ML estimates.

ML-r²SCAN with HSE06 band edges run on NaSbS2 (space group C2/c, No. 15), antisite sodium on the antimony sublattice, Δμ at the growth limit of lowest defect ΔH_f (remark: further charges may be stable) finished: formation energy with the Fermi level at midgap = -0.3 eV
ML-r²SCAN+U run on Rb3AsPRuO8 (space group P1, No. 1) finished: hole effective mass m_h* = 17 mₑ
ML-r²SCAN+rVV10 with HSE06 band edges run on As2S3 (space group P21/c, No. 14), tellurium incorporated on the arsenic sublattice (remark: further charges may be stable) finished: (0/-) CTL above the VBM = 1.7 eV
ML-r2SCAN run on Hf3NiAg3P4Ru6 (space group P4mm, No. 99) finished: plasma frequency ω_p = 3.0 eV
ML-r²SCAN+rVV10 run on face-centered cubic Rh(100)/bct In(101) interface, fit 4 (remark: this method failed a lab check) finished: work of separation (WoS) = 3.7 J m⁻²
ML-r²SCAN+rVV10 run on Ir(001)/VB(111) (CrB type) (remark: this method failed a lab check) finished: interfacial cleavage energy = 5.7 J m⁻²
ML-r2SCAN run on Sr2Pd2GeP (space group Pmmm, No. 47) finished: predicted bandgap = 0.0 eV
ML-r²SCAN with hybrid band edges run on a-Ho0.8Al0.2O1.5 on top of GaN (remark: a learned potential made the glass; this method failed a lab check; 4f levels left out) finished: conduction-band edge of the insulator above that of the semiconductor = 1.5 eV
ML-r²SCAN with hybrid band edges run on a-La0.8Ba0.2O1.4 on top of 4H-SiC (remark: a learned potential made the glass; this method failed a lab check) finished: conduction-band edge of the insulator above that of the semiconductor = -0.1 eV
ML-r²SCAN+rVV10 run on Mg2Te2AsTl3 (space group C2, No. 5) finished: shear elastic modulus = 10 GPa
ML-r²SCAN+rVV10 run on Al0.48Si0.34K0.16Sr0.02O1.5 glass (remark: a learned potential made the glass) finished: Young modulus = 69 GPa
ML-r²SCAN+rVV10 run on Si0.7Ca0.16Al0.14O1.77 glass (remark: a learned potential made the glass) finished: ρ = 2.5 g/cm³